{"compound": "PdK₈Cs", "space_group": "#166", "system": "(101̄4) surface plane", "method": "ML-r2SCAN", "E_surf [J/m²]": 0.1}
{"compound": "P63/mmc MoS2(0001) on C2/m In2Ge2O7(010)", "method": "ML-r²SCAN+rVV10", "remark": "this method failed a lab check", "work of separation [J/m²]": 0.5}
{"compound": "BaBiO₄B", "space_group": "#62", "system": "neutral Ba vacancy (VBa), at the Ba-rich extreme", "method": "ML-r2SCAN", "formation energy [eV]": 10.3}
{"compound": "ScAgSrTe₃", "space_group": "#62", "method": "ML-r²SCAN+rVV10", "electron band mass [m0]": 0.8}
{"compound": "KNdP4O12", "space_group": "P21", "system": "(001) surface", "method": "ML-RPBE", "RPBE-calculated hydrogen adsorption energy ΔE_H* [eV]": 1.3}
{"compound": "MoY₂N₄", "space_group": "#62", "system": "(010) surface plane", "method": "ML-r2SCAN", "E_vac − E_VBM [eV]": 4.1}
{"compound": "Al", "space_group": "#194", "system": "dilute limit of Mo doping", "method": "ML-r2SCAN", "solution energy relative to the elemental solute [eV]": -0.7}
{"compound": "PdSe₆Cl₂", "space_group": "#14", "method": "ML-r²SCAN+rVV10", "effective mass of holes [m0]": 1.8}